Estimates from a network trained on simulations for materials that may not exist:

Within ML-r2SCAN+rVV10 with HSE06 band edges, a Fe_Al center in barium aluminum phosphide Ba₃AlP₃ (Cmce) (remark: further charges may be stable) is found to have a trap level Et − Ev (1+/0) of 0.45 eV. a Ga(010)/WO₃(001) stack was studied in ML-r2SCAN+rVV10 with HSE06 band edges, where its φBn equals 0.07 eV. tetragonal CuBSe₂(110)/rhombohedral Ga₂O₃(0001) was studied in ML-r2SCAN+rVV10 with HSE06 band edges, where its valence band offset (film relative to the substrate) equals 2.30 eV. the (110) SrSO₄·H₂O surface (C2/c) (from the bulk band edges) was studied in ML-DFT-r2SCAN, where its ionization potential equals 7.49 eV.